Read every value below as a machine-learned estimate of what the stated method would give, not as a calculation or measurement. Some random noise has been added.

The ML-HSE06 data give the pair dissociation energy (energy needed to split the neutral pair into isolated neutral defects) for the nearest-neighbour configuration of the Pt_i defect and a single Si atom replacing Zn in zinc-blende ZnSe as 1.95 eV.
The short answer is that the ML-HSE06 pair binding energy for the nearest-neighbour configuration of Bi at a site normally held by Si and a single Nb interstitial in SiC (P63mc) (remark: all defects neutral) is 0.52 eV.
The short answer is that the ML-HSE06 neutral-state binding energy for the nearest-neighbour pair of the Ni interstitial and W substituting for Cu in cuprite Cu2O is 1.31 eV.
For monolayer MoS2 containing Al occupying one Mo site and Hf occupying one Mo site as nearest neighbours, the neutral binding energy (referenced to the two isolated neutral defects, positive if pairing is favoured) at the ML-HSE06 level of theory is about 0.68 eV.
The ML-HSE06 number for the neutral binding energy (referenced to the two isolated neutral defects, positive if pairing is favoured) of the Al-on-Si substitution next to one Al atom in place of a host Si atom in α-quartz SiO2 is about 0.9 eV.
